Estimated by a model fitted to DFT

ML-r2SCAN+rVV10 gives cubic SiC2N4 (110)/hexagonal TlInS2 (0001) an ideal work of separation of 0.17 J/m^2.
ML-r2SCAN+rVV10 predicts that orthorhombic BaAg2 (011)/tetragonal Zr5Te4 (110) has an ideal work of separation of 0.88 J/m^2.
ML-r2SCAN+rVV10 predicts that hexagonal La10Si8O3 (10-10)/fcc Pt (111) has an ideal work of separation of 4.01 J/m^2.
ML-r2SCAN+rVV10 predicts that tetragonal TiAl3 (001)/cubic LuRh2 (100) has an ideal work of separation of 4.42 J/m^2.
ML-r2SCAN+rVV10 predicts that I4/mmm ZrAl3(001) on I4/mmm TaNi2(001) has an ideal work of separation of 4.37 J/m^2.
ML-r2SCAN+rVV10 predicts that cubic HfN (100)/tetragonal LaOBr (001) (remark: this method failed a lab check: work of separation) has an ideal work of separation of 0.6 J/m^2.
ML-r2SCAN+rVV10 gives vacancy-ordered double perovskite Cs2ZrCl6 (111)/trigonal CaO2H2 (0001) an ideal work of separation of 0.3 J/m^2.
ML-r2SCAN+rVV10 gives rock-salt LiH (100)/cubic Si (111) an ideal work of separation of 1.02 J/m^2.
ML-r2SCAN+rVV10 gives Mn5Si3-type Y5Si3 (10-10)/fcc Au (100) an ideal work of separation of 3.33 J/m^2.
ML-r2SCAN+rVV10 gives hexagonal LiO (0001)/hexagonal AlN (0001)B an ideal work of separation of 2.54 J/m^2.
ML-r2SCAN+rVV10 predicts that 1T-PtTe2 (0001)/olivine-type Ca2GeO4 (101) (remark: this method failed a lab check: work of separation) has an ideal work of separation of 0.44 J/m^2.
ML-r2SCAN+rVV10 predicts that Pm-3m TbZn(100) on P63/mmc InSe(0001) (remark: this method failed a lab check: work of separation) has an ideal work of separation of 2.47 J/m^2.
ML-r2SCAN+rVV10 gives cubic InP (111)B/rhombohedral RbHoSe2 (0001) an ideal work of separation of 0.5 J/m^2.
ML-r2SCAN+rVV10 predicts that orthorhombic Ir2Si (001)/rhombohedral B6As (01-12) (remark: this method failed a lab check: work of separation) has an ideal work of separation of 3.05 J/m^2.
ML-r2SCAN+rVV10 predicts that tetragonal HfO2 (001)/orthorhombic Sr2SnS4 (100) has an ideal work of separation of 0.6 J/m^2.
ML-r2SCAN+rVV10 gives Mg (0001) in contact with B-terminated YB2 (0001) (remark: this method has passed no lab check, and failed one on pairs that react) an ideal work of separation of 4.22 J/m^2.